Estimates, from a fitted model

For each compound: ML-estimated highest phonon frequency [cm⁻¹]; ML-estimated melting temperature [K]; ML-estimated thermal conductivity [W/m·K]; ML-estimated formation enthalpy [eV/atom]
Zr0.95Nb0.05B12 | 1087, 2293, 47.7, -0.24
Cd0.15Hg0.85Te | 154, 923, 0.86, -0.21
In5C3N | 848, 1065, 6.7, 0.38
LiH5N2 | 3644, 515, 2.99, -0.37
Mn2TeF8 | 584, 821, 0.95, -2.5
Ca2ZnWO6 | 833, 1893, 2.44, -2.7
Mg2As0.47P1.53O7 | 1213, 1441, 3.39, -2.7
elemental fluorine | 1108, 78.0, 2.33, -0.22
Cu2TeSe3 (P21/c) | 222, 764, 3.03, -0.16
Sb2S0.5Se2.5 | 266, 829, 0.88, -0.26
In5Se5F (Pmn21) | 272, 1030, 0.88, -0.78
PrCr3(SbO3)4 | 766, 1481, 1.52, -2.1
Be0.97Zn0.03O (P63mc) | 939, 2303, 106, -3.1
N2NaO (P4/mmm) | 1841, 502, 2.55, -0.48
KHCl2 | 1307, 486, 1.74, -1.5
CaGa2Ag2Se5 | 280, 1133, 0.487, -0.8
NdCaO3 | 618, 2134, 2.82, -3.3
LiFeCr2O8 | 941, 1009, 3.17, -1.8
HSrBrO | 2593, 979, 2.24, -2.2
VInWO7 | 1040, 1209, 2.74, -2.1
Rb2NaSc0.98Ti0.02F6 | 506, 1218, 1.89, -3.6
Ca2NaClO6 | 980, 1106, 1.80, -1.8
AgCdP | 243, 1046, 1.64, -0.11